Within ML-r2SCAN, tetragonal Ba2Ni7Ga (P-4m2) is found to have an atomisation energy per atom of 3.92 eV/atom. Within ML-r2SCAN, cubic RhPdBi (F-43m) is found to have a reflectivity at 550 nm of 52.7 %. Within ML-r2SCAN, monoclinic RaSrTiZrO6 (P2_1) (temperature: 300 K) is found to have a frequency at 50% cumulative lattice thermal conductivity of 105 1/cm. Within ML-r2SCAN0, tetragonal Sr26YO26N (I4mm) is found to have a ρ of 5.04 g/cm3. Within ML-r2SCAN, orthorhombic KMgZn3As2P (Pmm2) is found to have a r²SCAN bandgap excluding SOC of 0.84 eV. tetragonal Ba2ZnGa4Al3 (P-4m2) was studied in ML-r2SCAN, where its elastic modulus c11 equals 91 GPa. monoclinic NbCSN3O2F7 (P2_1/c) was studied in ML-r2SCAN+rVV10 and r2SCAN, where its infrared intensity IIR of the strongest IR-active phonon equals 1106 km/mol. Within ML-r2SCAN, Y3Ti2Ge3 (Cmcm) is found to have an ε2 at 2 eV excluding the intraband (Drude) term of 16.7.